{"compound": "PMgSeI₃", "space_group": "P3m1, #156", "method": "ML-r2SCAN+rVV10", "shear modulus [GPa]": 10.7}
{"compound": "IrCu₂Al₃", "space_group": "P3̄m1, #164", "method": "ML-r²SCAN", "shear modulus [GPa]": 70}